Estimated by a model fitted to DFT

surrogate HSE06 run on rhombohedral LaAlO3, nearest-neighbor pair of interstitial hydrogen and titanium in place of one lanthanum atom (remark: shallow levels aren't counted) finished: +1/0 thermodynamic level (from VBM) = 3.92 eV
ML-predicted HSE06 run on diamond, Sb occupying one C site and the Mn interstitial side by side finished: binding energy (positive if they attract) (Sb_C(+1) + Mn_i(-1) → Sb_C–Mn_i(0)) = 2.11 eV
ML-HSE06 run on rutile TiO2, Mg-on-Ti substitution immediately neighbouring a single Br atom replacing O (remark: shallow levels aren't counted) finished: ε(+1/-1) − E_V = 0.63 eV
ML-estimated HSE06 run on theta-Al2O3, Si on O's site next to Zn on Al's site finished: neutral binding energy = 2.75 eV
ML-predicted HSE06 run on beta-Si3N4 in P63/m, Sb_Si-V_N pair (remark: shallow levels aren't counted) finished: transition level above valence band (+2/0) = 1.73 eV
ML-estimated HSE06 run on wurtzite GaN, C on Ga's site next to interstitial Co finished: fixed-charge binding energy (q = 0) = 1.58 eV
estimated HSE06 run on monoclinic HfO2 in P21/c, nearest-neighbor pair of an O_i interstitial and Ba on the Hf site (remark: shallow levels aren't counted) finished: position of the 0/-2 level above the VBM = 1.88 eV
ML-predicted HSE06 run on beta-SiC, Co atom at an interstitial site beside P on the Si site finished: binding energy with pair and constituents neutral = -0.41 eV
estimated HSE06 run on α-quartz SiO2 in P3221, single P atom replacing Si next to Ca occupying one Si site finished: complex binding energy for total charge -3 = -0.26 eV
surrogate r2SCAN run on zinc-blende InP, mobile interstitial Ni [0] finished: hopping barrier for long-range diffusion = 0.69 eV
estimated HSE06 run on HfZrO4 in Pc, As replacing an O atom paired with a Ti atom occupying a Zr site, an ordered alloy (remark: shallow levels aren't counted) finished: location of ε(+3/+1) above the valence band edge = 2.37 eV
ML-HSE06 run on zinc-blende SiGe, Au on Si's site next to interstitial O, an ordered alloy (remark: shallow levels aren't counted) finished: -1/-2 charge-state transition energy above the VBM = 0.99 eV
ML-predicted r2SCAN run on BAs in F-43m, La migration by the interstitial mechanism, zinc-blende, charge +1 finished: migration barrier = 2.43 eV
ML-estimated HSE06 run on diamond cubic Si in Fd-3m, complex of Cd on the Si site and a Cl_i interstitial (remark: shallow levels aren't counted) finished: 0/-1 charge-state transition energy above the VBM = 0.6 eV
ML-HSE06 run on hexagonal BN, nearest-neighbour configuration of one S atom in place of a host N atom and Cl on the N sublattice (remark: shallow levels aren't counted) finished: +3/+2 transition level relative to the CBM (downward) = 2.97 eV
ML-HSE06 run on β-Ga2O3, Hf replacing a Ga atom beside Ag at a Ga site (remark: shallow levels aren't counted) finished: depth of the +1/0 level below the CBM = 3.07 eV
ML-predicted HSE06 run on alpha-quartz GeO2 in P3121, complex of titanium on the germanium site and zinc in place of one germanium atom (remark: shallow levels aren't counted) finished: 0/-1 thermodynamic level below the CBM = 3.39 eV
ML-predicted HSE06 run on wurtzite AlN, nearest-neighbour pair of substitutional Mn on the Al site and one Sc atom in place of a host Al atom finished: binding energy (positive if they attract) (Mn_Al(+1) + Sc_Al(0) → Mn_Al–Sc_Al(+1)) = 0.1 eV
surrogate HSE06 run on InGaZnO4 in P2/m, nearest-neighbour pair of Ti substituting for Zn and the Nb_Zn substitutional defect, an ordered alloy finished: binding energy associated with Nb_Zn(+2) + Ti_Zn(+2) → Nb_Zn–Ti_Zn(+4) = -1.03 eV
ML-predicted HSE06 run on zinc-blende GaAs, As on Ga's site next to a vacancy of Ga finished: fixed-charge binding energy (q = -2) = 0.97 eV
ML-predicted r²SCAN run on zircon-type ZrSiO4, interstitial vanadium diffusion, q = +3 finished: migration barrier = 0.59 eV
ML-estimated r2SCAN run on SnO2, Mo atom at an interstitial site carrying total charge +4, rutile finished: diffusion barrier = 1.33 eV